Estimated by a model fitted to DFT

4H-SiC, Cl occupying one Si site paired with the As-on-Si substitution at nearest-neighbour distance by surrogate HSE06 => association energy for As_Si(+1) + Cl_Si(+1) → As_Si–Cl_Si(+2) 0 eV
2H-AlN, extra, interstitial Fe atom beside a Ga atom occupying an Al site by surrogate HSE06 => energy lowering upon pairing, Ga_Al(0) + Fe_i(+3) → Ga_Al–Fe_i(+3) 0.03 eV
2H-WS2, Ta_W-Fe_i complex by estimated HSE06 => neutral complex dissociation energy 1.84 eV
germanium, O interstitial in the first coordination shell of a single O interstitial by surrogate HSE06 => binding energy evaluated at the conduction band's bottom 0.6 eV
α-Al2O3 (space group R-3c), Mn_Al-Zr_Al pair by surrogate HSE06 => E_B (neutral) 3.55 eV
ZB GaAs, nearest-neighbor pair of an extra, interstitial F atom and O in place of one As atom by surrogate HSE06 => charge-neutral pair binding energy 2.27 eV
Hf0.5Zr0.5O2 in hafnia's polar orthorhombic form, with Hf and Zr in alternate (001) planes, B_Zr-S_O pair by ML-HSE06 => pair binding energy at total charge -3 1.49 eV
bixbyite Y2O3, W_Y substitution paired with Zn on the Y site by ML-HSE06 => binding energy (Fermi level at the conduction band's bottom) -0.22 eV
CuAu-I ordered InGaAs2 (space group P-4m2), nitrogen on the arsenic site next to a Se_As substitution, an ordered alloy by ML-estimated HSE06 => reaction energy gain for N_As(0) + Se_As(+1) → N_As–Se_As(+1) 0.02 eV
monoclinic ZrO2, nearest-neighbour configuration of an empty Zr lattice site and a single Zr vacancy by surrogate HSE06 => binding energy (positive if they attract) (v_Zr(-2) + v_Zr(-1) → v_Zr–v_Zr(-3)) 1.4 eV
HfSiO4 (space group I41/amd), Hf_Si-Lu_Hf pair by surrogate HSE06 => binding energy (positive if they attract) (between neutral defects) 0.57 eV
c-BN, P replacing a B atom paired with interstitial Cu by ML-predicted HSE06 => binding energy (positive if they attract) (P_B(0) + Cu_i(-1) → P_B–Cu_i(-1)) 2.23 eV
tetragonal SrTiO3, first-neighbour pair formed by one K atom in place of a host Sr atom and Fe substituting for Ti by ML-estimated HSE06 => binding energy for E_F pinned at the host's own trapped hole's level 0.2 eV
C (space group Fd-3m), Fe_i defect immediately neighbouring the H interstitial by surrogate HSE06 => charge-neutral pair binding energy 2.69 eV
α-quartz SiO2, carbon substituting for oxygen next to copper in place of one silicon atom by ML-predicted HSE06 => pair binding energy at total charge +2 7.84 eV
InGaZnO4 (space group P2/m), substitutional Hf on the In site and one Mn atom in an interstitial position side by side, an ordered alloy by surrogate HSE06 => complex binding energy, Hf_In(+1) + Mn_i(+3) → Hf_In–Mn_i(+4) -0.91 eV
rutile (TiO2), vacancy on the Ti sublattice next to substitutional Re on the Ti site by ML-HSE06 => energy gain upon Re_Ti(+1) + v_Ti(-4) → Re_Ti–v_Ti(-3) 0.46 eV
bixbyite In2O3, S on O's site next to a vacancy of In by ML-predicted HSE06 => complex binding energy, S_O(0) + v_In(-1) → S_O–v_In(-1) 3.19 eV
MgO (space group Fm-3m), 1NN complex of an extra Fe atom between lattice sites with As at a site normally held by O by ML-estimated HSE06 => stabilization energy of the pair in As_O(-1) + Fe_i(+1) → As_O–Fe_i(0) 1.07 eV
diamond cubic Si, Co_i-O_i pair by ML-estimated HSE06 => pair binding energy for a Fermi level at mid-gap 0.41 eV
beta-Ga2O3 (space group C2/m), Re_Ga substitutional defect and Zn substituting for Ga on neighbouring sites by estimated HSE06 => binding energy with the Fermi level at the host's own trapped hole's level 0.38 eV
zinc-blende SiGe, C on Si's site next to S on Ge's site, an ordered alloy by ML-predicted HSE06 => binding energy (positive if they attract) (C_Si(0) + S_Ge(0) → C_Si–S_Ge(0)) 0.83 eV
beta-Si3N4 (space group P63/m), Se occupying one N site adjacent to interstitial C by surrogate HSE06 => defect-pair binding energy for Se_N(+1) + C_i(+1) → Se_N–C_i(+2) -0.7 eV
rhombohedral LaAlO3 (space group R-3c), substitutional Si on the Al sublattice next to Y at a La site by surrogate HSE06 => binding energy (positive if they attract) (Fermi level at the conduction band's bottom) 0.02 eV